Surrogate-model predictions

monoclinic ZrO2, Se on interstitial sites [0]
functional: ML-predicted HSE06
migration barrier: 1.98 eV

litharge-type SnO, Co_i-F_i complex
functional: surrogate HSE06
remark: shallow levels aren't counted
+1/0 ionization level above the VBM: 0.57 eV

alpha-Al2O3 (R-3c), Cl on O's site next to interstitial vanadium (V, which isn't a vacancy)
functional: estimated HSE06
remark: shallow levels aren't counted
E_CBM - E(2+/3+): 4.4 eV

low quartz (SiO2), complex of B on the Si site and a missing Si atom
functional: ML-estimated HSE06
remark: shallow levels aren't counted
E(-1/-2) − E_VBM: 4.82 eV

quartz-type GeO2, +2 state of Cd_i
functional: ML-predicted HSE06
activation energy for migration: 0.29 eV

monoclinic HfO2, Li_i interstitial beside Cu at a Hf site
functional: ML-estimated HSE06
binding energy with pair and constituents neutral: 5.7 eV

TaC (Fm-3m), Pt substituting C and migrating via a C vacancy, rock-salt
functional: ML-r2SCAN
migration barrier: 3.92 eV

4H-SiC, N substituting for Si paired with the Be_i defect at nearest-neighbour distance
functional: estimated HSE06
complex binding energy for total charge +1: 2.87 eV

zinc-blende BAs, C-on-As substitution paired with a single N interstitial at nearest-neighbour distance
functional: ML-estimated HSE06
pair binding energy at total charge 0: 1.84 eV

bixbyite Sc2O3, nearest-neighbor pair of iodine replacing an oxygen atom and carbon substituting for oxygen
functional: surrogate HSE06
pair binding energy (C_O(0) + I_O(+1) → C_O–I_O(+1)): 1.26 eV

zircon (ZrSiO4), W_Si-Y_Zr complex
functional: ML-predicted HSE06
binding energy of the complex formed via W_Si(+1) + Y_Zr(-1) → W_Si–Y_Zr(0): 0.46 eV

HfZrO4 (Pc), S_O-Si_Hf complex, an ordered alloy
functional: ML-estimated HSE06
neutral complex dissociation energy: 1.68 eV